Estimated by a model fitted to DFT

Crystal, Space group, System, Functional, Result
alpha-Al2O3, -, Na_{i}-Ba_{Al} associate, ML-predicted HSE, pair binding energy (isolated defects minus complex) for neutral pair from neutral constituents 7.21 eV
beta-SiC, -, F_{i}-As_{C} associate, ML-HSE, pair binding energy (isolated defects minus complex) for (As_{C}-F_{i})^{0} formed from As_{C}^{1+} + F_{i}^{1-} 0.65 eV
beta-Ga2O3, -, N_{O}-Cd_{Ga} associate, ML-predicted HSE, pair binding energy (isolated defects minus complex) for Fermi level at the conduction band minimum -0.73 eV
monoclinic ordered Hf0.5Zr0.5O2, "Pc, no. 7", "H_{i}-Ag_{Zr} associate, alloy with ordered site occupancy", ML-predicted HSE, pair binding energy (isolated defects minus complex) for (Ag_{Zr}-H_{i})^{1+} formed from Ag_{Zr}^{0} + H_{i}^{1+} 0.51 eV